Estimated by a model fitted to DFT

Within ML-estimated HSE06, Al on Si's site next to Cl on O's site in orthorhombic Si2N2O (remark: shallow levels aren't counted) is found to have a 0/-2 charge-state transition energy above the VBM of 5.35 eV.

Substitutional Ge on the B site as a nearest neighbour of Co at an interstitial site in bulk hexagonal BN was studied in estimated HSE06 (remark: shallow levels aren't counted), where its 0/-1 ionization level above the VBM equals 5.22 eV.

F on O's site next to interstitial Ni in monoclinic HfO2 in P21/c was studied in surrogate HSE06 (remark: shallow levels aren't counted), where its energy of the +2/+1 transition above the valence band top equals 2.94 eV.

Within surrogate HSE06, a nearest-neighbor pair of substitutional As on the C sublattice and an Al atom occupying a C site in 4H-SiC (remark: shallow levels aren't counted) is found to have a transition level above valence band (+2/+1) of 0.58 eV.